These calculated values have been blurred a little, so none is exact.

Modelling the O impurity in Mo at T = 900 K with approximate r²SCAN, one finds that the solute segregation energy at the strongest trapping site is about -3.3 eV.
Evaluating the electron barrier from the first layer into the second layer for Hg0.3125Cd0.6875S/InP on InP(110) (remark: this method failed a lab check: barrier for electrons) with approximate HSE06 + SOC gives about 0.53 eV.
The approximate r²SCAN number for the change in the band offsets of In$_{0.5}$Al$_{0.5}$P relative to In$_{0.5}$Ga$_{0.5}$P of oxygen substituted for phosphorus at the interface of In$_{0.5}$Al$_{0.5}$P grown on In$_{0.5}$Ga$_{0.5}$P(001) (1.55×10¹⁴ per cm²) is about 0.0 eV.
In the case of W migration by the interstitial mechanism in SiGe (F-43m, ordered zinc-blende, charge 0) (remark: At the highest saddle the closed shell isn't the lowest electronic state; If the spin changes on the way, to 2 unpaired electrons, the barrier in r2SCAN could be as low as 2.16 eV; If the spin changes on the way, to 2 unpaired electrons, the barrier in HSE06 could be as low as 2.18 eV; If the spin changes on the way, to 4 unpaired electrons, the barrier in r2SCAN in the smaller cell could be as low as 2.20 eV), the E$_{m}$ (3D) from approximate r²SCAN is 2.39 eV.
Our approximate r²SCAN estimate of the diffusivity activation energy E$_{A}$ for diffusion of Ru-site In via Ru vacancies in Ru is 4.22 eV.
The approximate r2SCAN (Ansatz, on VASP's structure, cells: 2) result for the electron Schottky barrier shift Δφ$_{Bn}$ of a-Ti$_{0.33}$(Si,Ge)0.67/Si$_{0.5}$Ge$_{0.5}$ interface model 4 with Se_Ge in plane 5 (site 3, first shell of 1 Ge and 3 Si) is -0.6 eV.
For Al-site Zr complexed with Al-site Mg in α-Al$_{2}$O$_{3}$ (R-3c, rhombohedral), the approximate HSE06 (0/−) thermodynamic transition level below the conduction band edge is about 2.00 eV.
The approximate r²SCAN (−/3−) thermodynamic transition level above the valence band edge for Al on La's site next to Ge on La's site in hexagonal La2O3 (P-3m1) is about 3.74 eV.
In the case of P in place of As at the interface of In0.5Al0.5As on In0.5Ga0.5As(001) (0.72×10¹⁴ per cm²), the change in the band offsets of In$_{0.5}$Al$_{0.5}$As relative to In$_{0.5}$Ga$_{0.5}$As from approximate r²SCAN is -0.01 eV.
Here the E$_{m}$ (3D) for vanadium migration by the interstitial mechanism in In2O3 (Ia-3, bixbyite, charge +5) is given by approximate r²SCAN as about 1.31 eV.
[approximate r²SCAN] The maximum saddle-point energy of jumps in which the solute moves for diffusion of C-site O via C vacancies in rock-salt TaC (Fm-3m, cubic) is about 1.8 eV.
The entry for the interface of CdSe with Mg$_{0.1875}$Zn$_{0.8125}$Te, coherently strained to (001)-oriented GaSb records the approximate HSE06 + SOC hole barrier from the first layer into the second layer as -0.84 eV.
In the case of a bilayer with W$_{0.25}$Mo$_{0.75}$Se$_{2}$ on top of HfNCl (remark: this method failed a lab check: barrier for holes), the hole barrier from the bottom layer into the top layer from approximate r2SCAN+rVV10 with HSE06 band edges is about -2.6 eV.
The segregation energy E$_{seg}$ from the Al$_{0.25}$Ga$_{0.75}$N interior for tin sitting on aluminum or gallium sites where the Al$_{0.25}$Ga$_{0.75}$N layer meets the underlying GaN(0001) (2.85×10¹⁴ per cm²), according to approximate HSE06, is about -0.04 eV.
The migration energy barrier along the [0 0 1] direction that approximate HSE06 assigns to diffusion of interstitial Al in polar orthorhombic HfO$_{2}$ (Pca2$_{1}$, orthorhombic, +1 charge state) is 1.92 eV.
If you need the work per unit area to separate the interface without relaxation for ZrO$_{2}$ covered by crystalline ScVN$_{2}$, with 7 O/nm² at the interface (remark: a learned potential made the glass), approximate r²SCAN gives about 4.32 J/m2.
Approximate HSE06 pairing energy (positive = bound) for neutral pair from neutral constituents for Zr-site Si complexed with Zr-site Ga in monoclinic ZrO$_{2}$ (P2$_{1}$/c, monoclinic): about 1.11 eV.
Q: What is the approximate HSE06 (2−/3−) thermodynamic transition level below the conduction band edge for a Ga vacancy defect complexed with Ga-site In in GaN (remark: In_Ga–v_Ga can rearrange into a lower defect)? A: about 1.10 eV.
